This document contains no calculations or measurements, only machine-learned estimates of what each named method would give. Some random noise has been added.

Within surrogate r²SCAN, the work of separation (relaxed separated slabs minus the joined interface, per unit area, with the impurity on its preferred side) for the interface between Cu(001) and B-terminated TaB₂(0001) containing 0.75 ML of Ti (remark: not checked against measurements) comes to 3.9 J/m2.
Checked the surrogate HSE06 complex binding energy (neutral defects, energy cost of separating the pair) for C on O's site next to Mg on Ce's site in ceria (CeO2) (Fm-3m) and got about 3.4 eV.
The value we adopt for the surrogate r²SCAN relaxed interfacial work of separation of an interface holding 11.7 O atoms per square nanometre between Tl(0001) and Zr-terminated Zr₂SnC(0001) (remark: not checked against measurements) is about 0.2 J/m2.
In surrogate HSE06, the E$_{b}$ (> 0 is attractive) for neutral pair from neutral constituents associated with the zirconium–nitrogen complex (Zr$_{\mathrm{i}}$–N$_{\mathrm{P}}$) in GaP is 0.7 eV.
Method: surrogate r²SCAN; property: solute segregation energy (energy with the dopant at its preferred interface site less that with it in the semiconductor); structure: Be on the Si sublattice at the interface of Si(001) with an overlayer of Hf₀.₆Mg₀.₄O₁.₆ (remark: an idealized interface; a learned potential made the glass); value: -0.9 eV.
What does surrogate HSE06 give for the binding energy of the complex for neutral defects (> 0 is attractive) of a defect pair of silicon-site sulfur and silicon-site yttrium in zincblende Si0.5Ge0.5 (an ordered alloy)? 1.5 eV.
If you need the binding energy Eb (neutral defects, positive = bound) for a Cu–Cr defect pair (Cu_i–Cr_i) in diamond-cubic germanium (Fd-3m), surrogate HSE06 gives 0.9 eV.
The surrogate r²SCAN data give the segregation energy (energy change on moving the dopant from inside the semiconductor to its most stable interface site) for Ga on a host lattice site at the interface of Hf on Ge(001) (remark: an idealized interface) as -0.6 eV.
For a system consisting of a layer of Ag(111) on a substrate of PtCoO₂(011̄2) with an amount of F equivalent to 0.83 ML sandwiched between them (remark: not checked against measurements), the surrogate r²SCAN relaxed work of adhesion is 1.4 J/m2.
Evaluating the work of separation (relaxed separated slabs minus the joined interface, per unit area, with the impurity on its preferred side) for the In(101)/MgB₂(101̄1) boundary decorated with Cl at a dose of 8.9e14 cm^-2 (remark: not checked against measurements) with surrogate r²SCAN gives 0.2 J/m2.
Based on surrogate r²SCAN, the interface segregation energy (lowest-energy interface site minus semiconductor bulk site) for interstitial Sc placed at the LaB₆-on-Si(001) interface (remark: an idealized interface) is estimated at -1.8 eV.
For the complex formed when one Pt atom in an interstitial position joins a monovacancy with two In substituted in its first shell in silicon, we find the surrogate HSE06 trapping energy (energy released when the neutral cluster binds one more neutral interstitial) to be 3.2 eV.
The predicted interfacial segregation energy for Mo at an interstitial site at the interface that Si(001) forms with Cu₃Se₂ (relaxed from COD 9009856) (remark: an idealized interface), using surrogate r²SCAN, is -1.62 eV.
According to surrogate r²SCAN, the work of adhesion (energy per area to part the interface into relaxed surfaces, leaving the impurity where the energy is lower) for Pb(111) on MoSi₂(001) with 1.11 ML of O trapped beneath the film (remark: not checked against measurements) equals 1.1 J/m2.
The surrogate r2SCAN+rVV10 data give the interfacial work of separation for Cu(111) on SrF₂(110) with Cr at 0.17 monolayer coverage trapped beneath the film (remark: this method failed a lab check: a work of adhesion's change between two substrates) as 0.90 J/m2.
The relaxed separation work (lower of the values for leaving the impurity on the film or on the substrate) for Sn(100) on Ta-terminated TaB₂(0001) with 1/3 ML of F where the two meet (remark: this method has passed no lab check, and failed one on pairs that react), according to surrogate r2SCAN+rVV10, is 2.5 J/m2.
Method: surrogate HSE06; property: pairing energy for neutral defects (isolated defects minus complex); structure: a pair made of the B interstitial and the C interstitial in α-SnO (P4/nmm, No. 129); value: 1.1 eV.
